Estimated by a model fitted to DFT

Al2O3 (space group C2/m), Au migration by the interstitial mechanism, θ-phase, charge +3; ML-predicted r2SCAN; activation energy for migration: 1.23 eV
CuAu-I ordered InGaAs2 (space group P-4m2), Mg_Ga-In_i complex, an ordered alloy; ML-estimated HSE06 (remark: shallow levels aren't counted); energy of the +2/0 transition above the valence band top: 0.62 eV
silicon, complex of the Si vacancy and a C interstitial; ML-predicted HSE06; binding energy (positive if they attract) (between neutral defects): 3.23 eV
cubic InP (space group F-43m), complex of As in place of one In atom and a Nb atom occupying an In site; estimated HSE06 (remark: shallow levels aren't counted); transition level above valence band (+1/0): 1.07 eV
HfO2 (space group Pca21), extra O atom between lattice sites immediately neighbouring a single I atom replacing O; estimated HSE06; pair binding energy (I_O(-1) + O_i(-2) → I_O–O_i(-3)): 0.73 eV
zinc-blende ZnSe, first-neighbour pair formed by substitutional Zr on the Zn site and Al at a site normally held by Zn; ML-predicted HSE06 (remark: shallow levels aren't counted); (+2/+1) level measured from the valence band maximum: 1.53 eV
bulk hexagonal BN, Ga at a site normally held by N with the H interstitial as its nearest neighbour; ML-predicted HSE06 (remark: shallow levels aren't counted); transition level above valence band (0/-1): 3.12 eV
wurtzite ZnO, Na on the Zn site next to Se on the O site; ML-HSE06; binding energy for all-neutral constituents: 1.08 eV
bixbyite In2O3, one Mo atom in place of a host In atom immediately neighbouring an extra Be atom between lattice sites; ML-estimated HSE06; energy lowering upon pairing, Mo_In(+1) + Be_i(+2) + 2 e⁻ → Mo_In–Be_i(+1): -0.29 eV
zinc-blende AlAs, S_int in the +2 charge state; ML-estimated r2SCAN; migration barrier: 1.19 eV
alpha-quartz SiO2, F_O substitution next to an O_Si substitution; surrogate HSE06 (remark: shallow levels aren't counted); energy of the -1/-3 transition above the valence band top: 7.31 eV
MgO (space group Fm-3m), interstitial Fe atom next to one Ge atom in place of a host Mg atom; surrogate HSE06; pair binding energy (Ge_Mg(0) + Fe_i(0) → Ge_Mg–Fe_i(0)): 0.86 eV
WSe2 (space group P63/mmc), migration of interstitial In, bulk 2H, charge +1; estimated HSE06; migration barrier: 1.41 eV
SnO (space group P4/nmm), C migration by the vacancy mechanism, tetragonal, on O's site, paired with a vacancy of O, charge -2; surrogate r2SCAN; migration barrier: 2.05 eV
β-Ga2O3, Cu_Ga-Li_i pair; ML-predicted HSE06; stabilization energy of the pair in Cu_Ga(+1) + Li_i(+1) → Cu_Ga–Li_i(+2): 0.03 eV
zinc-blende SiGe, nearest-neighbor pair of Sc on the Ge site and substitutional Ag on the Si sublattice, an ordered alloy; estimated HSE06 (remark: shallow levels aren't counted); energy of the +1/0 transition below the conduction band bottom: 1.07 eV
zircon, ZrSiO4, Zn_Si substitutional defect directly beside a single Al atom replacing Zr; ML-predicted HSE06 (remark: shallow levels aren't counted); +1/0 level relative to the VBM: 0.44 eV
4H-SiC, vacancy on the C sublattice next to Ag occupying one C site; ML-estimated HSE06 (remark: shallow levels aren't counted); location of ε(-1/-2) above the valence band edge: 2.79 eV
β-Si3N4, Se occupying one N site adjacent to a single H interstitial; surrogate HSE06 (remark: shallow levels aren't counted); transition level above valence band (0/-2): 5.36 eV
wurtzite BeO, In substituting for Be beside C at an O site; ML-estimated HSE06; energy lowering upon pairing, C_O(-1) + In_Be(+1) → C_O–In_Be(0): 2.24 eV
alpha-GaN, nearest-neighbor pair of Si in place of one Ga atom and an I atom occupying a N site; surrogate HSE06; binding energy (positive if they attract) (Fermi level at the valence band's top): -1.13 eV
bixbyite Sc2O3, interstitial F atoms in charge state +1; ML-estimated r2SCAN; long-range migration barrier: 2.16 eV
zinc-blende GaP (space group F-43m), one W atom in place of a host Ga atom paired with substitutional Si on the Ga site at nearest-neighbour distance; ML-HSE06 (remark: shallow levels aren't counted); energy of the +1/0 transition above the valence band top: 1.55 eV
bulk 2H-MoS2, Al(i) in charge state +3; ML-estimated HSE06; migration barrier: 1.17 eV
C (space group Fd-3m), extra, interstitial C atom beside an O atom occupying a C site; surrogate HSE06 (remark: shallow levels aren't counted); ε(0/-1) − E_V: 3.72 eV
tetragonal SrTiO3, Fe_Ti-Re_Ti complex; ML-HSE06; binding energy for Fe_Ti(-1) + Re_Ti(+2) → Fe_Ti–Re_Ti(+1): 0.16 eV
monoclinic ZrO2, complex of a Be interstitial and interstitial O; surrogate HSE06; binding energy for Be_i(+2) + O_i(0) → Be_i–O_i(+2): 0.18 eV
rhombohedral LaAlO3, vacant La site adjacent to Mn at an interstitial site; ML-estimated HSE06; binding energy for E_F pinned at the conduction band's bottom: 0.73 eV
wurtzite AlN, nearest-neighbour pair of the N vacancy and interstitial Co; ML-estimated HSE06; binding energy of the complex formed via v_N(0) + Co_i(0) → v_N–Co_i(0): 2.62 eV
crystalline InGaZnO4, with Ga and Zn ordered in rows, complex of P replacing a Ga atom and Ta in place of one In atom; ML-predicted HSE06 (remark: shallow levels aren't counted); energy of the +4/+2 transition below the conduction band bottom: 0.6 eV
ZnTe (space group F-43m), B atom at an interstitial site with charge +3, zinc-blende; ML-predicted r2SCAN; migration barrier: 0.94 eV
anatase TiO2 (space group I41/amd), complex of Be in place of one Ti atom and an Y_Ti substitution; estimated HSE06 (remark: shallow levels aren't counted); 0/-1 ionization level above the VBM: 1.14 eV